Estimates, from a fitted model

For each compound: ML-estimated band gap energy [eV]; ML-estimated fusion temperature [K]; ML-estimated Debye temperature [K]
Te0.42Se0.58, 1.11, 600, 160
Te2Ge0.02Bi1.98Se, 0.28, 880, 160
Rb3Ta2AsSe11, 1.53, 930, 150
MgGaAlTe4 (I-4), 2.02, 1200, 200
Ca2Te9Cl3 (P21/c), 1.15, 790, 160
GeS0.17Se0.83, 1.24, 860, 230
Mg0.89Zn0.11Te, 3.22, 1400, 200
K2PtSe2, 1.56, 1100, 190
RbZn0.05Cd0.95B3O6, 4.10, 1200, 320
Cs12YS10As2Cl5, 3.07, 880, 140
MgMo0.98Hf0.02N2, 1.67, 2300, 750
TiSBr, 1.53, 1300, 220
Sr0.9Mg0.1Al2Si2O8, 7.11, 1900, 530
ZrTl2HgSe4, 1.18, 1100, 140
In2Bi3S7I, 1.56, 1100, 190
CsYbBi2Sb2Se8, 0.58, 1100, 160